Estimated by a model fitted to DFT

Task: estimate the ML-estimated hybrid DFT (HSE06) result for a complex of La substituting for Al and Br substituting for O (La_Al–Br_O) in theta-Al2O3.
Answer: binding energy (positive if they attract) (Fermi level at the conduction band's bottom) 0.86 eV

Q: What does ML-hybrid DFT (HSE06) give for Y on Ga's site next to interstitial Li in zinc-blende GaAs (F-43m)?
A: The binding energy (positive if they attract) (Y_Ga(0) + Li_i(+1) → Y_Ga–Li_i(+1)) is 0.1 eV.